Properties predicted by machine learning for possibly hypothetical materials (not first-principles results):

Zr4GaS2 (Cmcm) / ML-r2SCAN / rms Fermi velocity 3.19 ×10⁵ m/s
Ca5Bi2 (C2/c) / ML-r2SCAN / rms Fermi velocity 2.21 ×10⁵ m/s
Tm2MgNaSe5 (Cmc21) / ML-r2SCAN+rVV10 / rms Fermi velocity 4.17 ×10⁵ m/s
TaPd3Al (C2/m) / ML-r2SCAN / rms Fermi velocity 4.24 ×10⁵ m/s
Ba5Al8NiPt3Au4 (P31m) / ML-r2SCAN / rms Fermi velocity 4.90 ×10⁵ m/s
Hf4Sc4NbPd2 (C2/m) / ML-r2SCAN / rms Fermi velocity 2.20 ×10⁵ m/s
Pm9ScZn3Pt5 (Pm) / ML-r2SCAN / rms Fermi velocity 2.33 ×10⁵ m/s
La2NiAu3Sb4 (P-4m2) / ML-r2SCAN / rms Fermi velocity 5.99 ×10⁵ m/s
SrSc2Sb6Au6 (R-3m) / ML-r2SCAN / rms Fermi velocity 4.49 ×10⁵ m/s
Ta3Mn4Fe2 (C2/m) / ML-r2SCAN / rms Fermi velocity 2.23 ×10⁵ m/s
Zn12Co3Ru6Pt2Rh4 (P1) / ML-r2SCAN / rms Fermi velocity 3.37 ×10⁵ m/s
AlV2N3 (R-3m) / ML-r2SCAN / rms Fermi velocity 2.27 ×10⁵ m/s
Ba2SrLa3Mg2Bi13 (C2/m) / ML-r2SCAN+rVV10 / rms Fermi velocity 6.03 ×10⁵ m/s
Mg3Sc2Al7Ga4Rh2 (P-1) / ML-r2SCAN / rms Fermi velocity 5.86 ×10⁵ m/s
Y2AuSn4 (Amm2) / ML-r2SCAN / rms Fermi velocity 6.75 ×10⁵ m/s
V2MnIr (F-43m) / ML-r2SCAN / rms Fermi velocity 3.16 ×10⁵ m/s
RhNi3Zn4 (Immm) / ML-r2SCAN / rms Fermi velocity 5.94 ×10⁵ m/s
Pt5MoMn6 (Immm) / ML-r2SCAN / rms Fermi velocity 3.69 ×10⁵ m/s
Hf4Al3NiAuN (P-62m) / ML-r2SCAN / rms Fermi velocity 3.69 ×10⁵ m/s
HfY2ON (P21/c) / ML-r2SCAN / rms Fermi velocity 3.32 ×10⁵ m/s
Sr2Ni3CuSb4 (P-4m2) / ML-r2SCAN / rms Fermi velocity 5.38 ×10⁵ m/s
CaTiSi3 (I4mm) / ML-r2SCAN / rms Fermi velocity 4.80 ×10⁵ m/s
CdSb12PAu2 (R-3) / ML-r2SCAN / rms Fermi velocity 5.44 ×10⁵ m/s
Ba3PdGa3Si2 (P-62m) / ML-r2SCAN / rms Fermi velocity 4.33 ×10⁵ m/s
Nb5RhPd4 (P4/mmm) / ML-r2SCAN / rms Fermi velocity 5.33 ×10⁵ m/s
YVCo3 (P3m1) / ML-r2SCAN / rms Fermi velocity 1.91 ×10⁵ m/s
Hf2PtAl2 (Cmc21) / ML-r2SCAN / rms Fermi velocity 3.56 ×10⁵ m/s
CsCe6O12 (P-3m1) / ML-r2SCAN / rms Fermi velocity 0.537 ×10⁵ m/s
La2PtGe3 (Fmmm) / ML-r2SCAN / rms Fermi velocity 3.51 ×10⁵ m/s
Sr6Rh5Ag (Cmmm) / ML-r2SCAN / rms Fermi velocity 4.81 ×10⁵ m/s
RhSiTe4 (C2/m) / ML-r2SCAN+rVV10 / rms Fermi velocity 4.97 ×10⁵ m/s
Zr6VGa2 (P-62m) / ML-r2SCAN / rms Fermi velocity 2.25 ×10⁵ m/s